Surrogate-model predictions for known or invented materials (not simulated directly)

A vacancy on the N sublattice in Ba2HfReN5 (P4/nmm, #129) (at the defect's most favorable μ limit) was studied in ML-r2SCAN with HSE06 band edges (remark: further charges may be stable), where its formation energy with Fermi level in mid gap equals -0.2 eV.
Within ML-r2SCAN meta-GGA, CaAl2SiAs4 (I-42m, #121) (temperature: 300) is found to have a mean lattice thermal conductivity with one isotope of each element at 300 K by the Boltzmann equation in r2SCAN of 4 W/(m K).
A neutral vacancy on the Ag sublattice in Ba6PdAg2 (P2_1/c, #14) (Ag-rich chemical potentials) was studied in ML-r2SCAN meta-GGA, where its defect formation energy equals 0.4 eV.
Ti5Mo2As2 (Cmce, #64) was studied in ML-r2SCAN meta-GGA, where its predicted band gap equals 0.0 eV.
Within ML-r2SCAN+D3, Ga8Ge7Si9Se76 glass (at.%) (remark: a learned potential made the glass) is found to have a formation energy of -0.2 eV/atom.
CeMnCl3F3 (010) (Cc, #9) (from the bulk band edges) was studied in ML-r2SCAN+U, where its ionization energy equals 7.3 eV.
Rb3La3Te2Se4 (P-4m2, #115) was studied in ML-r2SCAN meta-GGA, where its mean lattice thermal conductivity with one isotope of each element at 300 K by the Boltzmann equation in r2SCAN equals 1.9 W/(m K).
Within ML-r2SCAN+rVV10 with HSE06 band edges, a P4_2/mnm TiO2(100)/Pnma LaFeO3(100) heterostructure is found to have a valence offset (film less substrate) of -0.2 eV.
Within ML-r2SCAN, quasi-harmonic to first order, Pd3Ag (P4/nmm, #129) is found to have a mean linear thermal expansion at 300 K by r2SCAN of 13 10⁻⁶/K.
Sc3RhSb (Pnma, #62) was studied in ML-r2SCAN meta-GGA, where its shear modulus equals 37 GPa.
Within ML-r2SCAN+U, Fe3OsO7 (P-1) is found to have a shear modulus of 86 GPa.
Within ML-r2SCAN meta-GGA, Mo47Co6N47 glass (at.%) (remark: a learned potential made the glass; the modulus is about 15% above a fully relaxed glass's) is found to have a Young's modulus of 199 GPa.
The (10-10) surface of InTiO3 (P-3) was studied in ML-r2SCAN+U+rVV10, where its ionization energy equals 6.0 eV.
Within ML-r2SCAN meta-GGA, BaCaMgIn (211) (F-43m, #216) is found to have a work function of 2.7 eV.
Within ML-r2SCAN with HSE06 band edges, Zr2Ni in contact with Ge(001) (remark: this method failed a lab check) is found to have an electron barrier of 0.4 eV.
the InAlN (In content 25%)/AlGaN (Al content 81.25%) heterojunction (substrate: GaN(10−10)) was studied in ML-HSE06 with spin–orbit coupling (remark: this method failed a lab check), where its hole barrier from the first layer into the second equals 0.2 eV.